Estimated by a model fitted to DFT

P-6m2 NbN(10-10) on I4/mmm MoSi2(110) by ML-r²SCAN+rVV10 => work of separation (WoS) 2.11 J m⁻²
P63/mmc Nb2GaC(0001) on P4/mmm MnIr(110) by ML-r²SCAN+rVV10 => work of separation (WoS) 5.22 J m⁻²
cubic GaP(110) with a tetragonal YSi2(103) overlayer by ML-r²SCAN+rVV10 (remark: this method failed a lab check: work of separation) => work of separation (WoS) 0.98 J m⁻²
HfO2(−111) (baddeleyite type)/CuZn(110) interface by ML-r²SCAN+rVV10 (remark: this method failed a lab check: a work of adhesion's change between two substrates) => interfacial cleavage energy 0.94 J m⁻²
Cmcm ScSi(010) on P63/mmc Be(0001) by ML-r²SCAN+rVV10 => work of separation (WoS) 2.34 J m⁻²
Immm V3B4(110) on Pm-3m MgAu(100) by ML-r²SCAN+rVV10 => work of separation (WoS) 2.62 J m⁻²
Sb(0001) on VSi2(0001) (C40 structure) by ML-r²SCAN+rVV10 (remark: this method has passed no lab check, and failed one on pairs that react) => interfacial cleavage energy 1.25 J m⁻²
CdSb-type ZnAs(010) with a mullite-type Bi2Al4O9(010) overlayer by ML-r²SCAN+rVV10 => work of separation (WoS) 0.61 J m⁻²